- Zn3Be10S13 in P63: ML-r²SCAN+rVV10 constant-volume specific heat capacity at 298 K 0.71 J/g·K
- R-3m CuInO2(01-12) on R-3c Al2O3(11-23): ML-r²SCAN+rVV10 interface dipole -0.1 eV
- VPdPt₂ in P4/mmm: ML-r²SCAN reflectivity at 550 nm 64 %
- Li₄NiFe₃(PO₄)₄ in Pm: ML-r²SCAN+U Debye sound velocity v_D 4.1 km/s
- Y₄AuSn₃ in Pmm2: ML-r²SCAN interband imaginary permittivity ε″ at 1.5 eV 16
- PtRu7 in Fm-3m: ML-r²SCAN hydrostatic bulk modulus 321 GPa
- Sb(HSeO₃)(SeO₃) in Cmc2₁: ML-r²SCAN and r²SCAN+rVV10 vibrational part of the static dielectric constant 5
- AgPbBrCl6 in C2: ML-HSE06 predicted E_g^dir 1.6 eV